Surrogate-model predictions

ML-estimated HSE run on 4H-silicon carbide (space group P6_3mc, #186), Te(C)–Mg(Si) center finished: pair binding energy (Mg(Si)^{0} + Te(C)^{2+} ⇌ (Mg(Si)–Te(C))^{2+}, positive if bound) = 1.62 eV
ML-HSE run on monoclinic hafnium oxide, Co(i)–Ba(Hf) center finished: pair binding energy (Ba(Hf)^{0} + Co(i)^{3+} ⇌ (Ba(Hf)–Co(i))^{3+}, positive if bound) = 0.37 eV
surrogate HSE run on InGaZnO4 (space group P2/m), Ca on Zn's site next to Ge on In's site, an ordered alloy finished: pair binding energy (Ca(Zn)^{0} + Ge(In)^{+} ⇌ (Ca(Zn)–Ge(In))^{+}, positive if bound) = 0.15 eV
ML-HSE run on α-Al2O3 (space group R-3c), Mo on Al's site next to Na on Al's site finished: pair binding energy (Mo(Al)^{0} + Na(Al)^{2-} ⇌ (Mo(Al)–Na(Al))^{2-}, positive if bound) = 0.25 eV